Crystal  Symmetry  Theory  Refractive index at 589 nm (across c)
KRbHo2S4  R-3m, rhombohedral  ML-r²SCAN+rVV10 shifted to the HSE06 gap  2.28
Rb2TiW3O12  R-3m, rhombohedral  ML-r²SCAN shifted to the HSE06 gap  2.25